Neural-network predictions for real and hypothetical materials:

Mn4InSi3N8 (space group P1), neutral N vacancy | ML-r²SCAN | change in net spin moment caused by a single vacancy 0.020 μ_B
Li₃Mo₄O₄(PO₄)₅ (space group Cc), neutral vacancy on the O sublattice (V_O) | ML-r²SCAN+U | change in net spin moment caused by a single vacancy 0.526 μ_B
Hf₃SiN₂ (space group P6₃/mmc), neutral vacancy on the N sublattice (V_N) | ML-r²SCAN | change in net spin moment caused by a single vacancy -0.003 μ_B
U₂SbN₂ (space group I4/mmm), neutral vacancy on the N sublattice (V_N) | ML-r²SCAN | change in net spin moment caused by a single vacancy 2.119 μ_B
Cu₂Ni₃S₄ (space group P6̄m2), neutral vacancy on the S sublattice (V_S) | ML-r²SCAN+rVV10 | change in net spin moment caused by a single vacancy 0.006 μ_B
Ca4As2Te (space group I-42d), neutral Te vacancy | ML-r²SCAN+rVV10 | change in net spin moment caused by a single vacancy 0.000 μ_B
CaAg₃Ta₄Se₁₂ (space group C2/m), neutral vacancy on the Se sublattice (V_Se) | ML-r²SCAN | change in net spin moment caused by a single vacancy 0.002 μ_B
Cs₂NdTbTe₄ (space group Cm), neutral vacancy on the Tb sublattice (V_Tb) | ML-r²SCAN (remark: 4f moments left out) | change in net spin moment caused by a single vacancy 0.928 μ_B
Y₂IrCu₃Ge₄ (space group P6₃/mmc), neutral vacancy on the Cu sublattice (V_Cu) | ML-r²SCAN | change in net spin moment caused by a single vacancy -0.001 μ_B
In₂SiTe (space group R3̄m), neutral vacancy on the Te sublattice (V_Te) | ML-r²SCAN+rVV10 | change in net spin moment caused by a single vacancy 0.000 μ_B
CoBa₃Sn₂Ta₂O₁₂ (space group Pn3̄m), neutral vacancy on the O sublattice (V_O) | ML-GGA-PBEsol | change in net spin moment caused by a single vacancy 0.007 μ_B
SrZnSb2 (space group Pnma), neutral Zn vacancy | ML-r²SCAN+rVV10 | change in net spin moment caused by a single vacancy -0.002 μ_B
BaRh₂Mn₂Si (space group I4/mmm), neutral vacancy on the Si sublattice (V_Si) | ML-r²SCAN | change in net spin moment caused by a single vacancy 0.028 μ_B
9R polytype of BaIrO₃ (space group R3̄m), neutral vacancy on the O sublattice (V_O) | ML-r²SCAN | change in net spin moment caused by a single vacancy 0.023 μ_B
SiBi₄Se₈ (space group F4̄3m), neutral vacancy on the Se sublattice (V_Se) | ML-r²SCAN+rVV10 | change in net spin moment caused by a single vacancy 0.000 μ_B
GdTa3InMo6Pt5 (space group P4/mmm), neutral Pt vacancy | ML-r²SCAN | change in net spin moment caused by a single vacancy -0.009 μ_B
Dy₂MgHfO₆ (space group P2₁/c), neutral vacancy on the O sublattice (V_O) | ML-r²SCAN (remark: 4f moments left out) | change in net spin moment caused by a single vacancy -0.002 μ_B
TiCrB₄ (space group R3̄m), neutral vacancy on the B sublattice (V_B) | ML-r²SCAN | change in net spin moment caused by a single vacancy 0.047 μ_B
AgCuSnSiS₄ (space group Pc), neutral vacancy on the Cu sublattice (V_Cu) | ML-r²SCAN | change in net spin moment caused by a single vacancy 0.002 μ_B
YInTe3 (space group Cmc21), neutral Te vacancy | ML-HSE06+D3 | change in net spin moment caused by a single vacancy -0.002 μ_B
CdTe (space group P6₃mc), neutral vacancy on the Cd sublattice (V_Cd) | ML-r²SCAN+rVV10 | change in net spin moment caused by a single vacancy 0.002 μ_B
Sr₂CoAlO₆ (space group P4/mmm), neutral vacancy on the Al sublattice (V_Al) | ML-r²SCAN | change in net spin moment caused by a single vacancy -0.022 μ_B
W₂IrC₃ (space group Cmcm), neutral vacancy on the C sublattice (V_C) | ML-r²SCAN | change in net spin moment caused by a single vacancy 0.005 μ_B
RaRuO₃ (space group P6₃/mmc), neutral vacancy on the O sublattice (V_O) | ML-r²SCAN | change in net spin moment caused by a single vacancy 0.021 μ_B
RaTa₄O₆ (space group P4/mmm), neutral vacancy on the O sublattice (V_O) | ML-r²SCAN | change in net spin moment caused by a single vacancy 0.004 μ_B
Rb₂AgNbTe₄ (space group Fddd), neutral vacancy on the Ag sublattice (V_Ag) | ML-r²SCAN+rVV10 | change in net spin moment caused by a single vacancy -0.001 μ_B
Ti₄CN₂ (space group P3₁21), neutral vacancy on the N sublattice (V_N) | ML-r²SCAN | change in net spin moment caused by a single vacancy -0.002 μ_B
LaPd2Ir (space group Pnma), neutral Ir vacancy | ML-r²SCAN | change in net spin moment caused by a single vacancy -0.002 μ_B
BeSbBi₂ (space group Pmmn), neutral vacancy on the Be sublattice (V_Be) | ML-r²SCAN+rVV10 | change in net spin moment caused by a single vacancy 0.000 μ_B
Be₆Te₅S (space group Cm), neutral vacancy on the Be sublattice (V_Be) | ML-r²SCAN+rVV10 | change in net spin moment caused by a single vacancy 0.002 μ_B
Ti4AuInC2 (space group P-6m2), neutral C vacancy | ML-r²SCAN | change in net spin moment caused by a single vacancy 0.010 μ_B
NiO (space group Fm3̄m), neutral vacancy on the Ni sublattice (V_Ni) | ML-r²SCAN | change in net spin moment caused by a single vacancy 0.024 μ_B